Surrogate-model predictions

When a F_O substitution next to interstitial copper in hexagonal La2O3 is calculated with ML-predicted HSE06, the binding energy when E_F lies at the conduction band's bottom is 0.74 eV.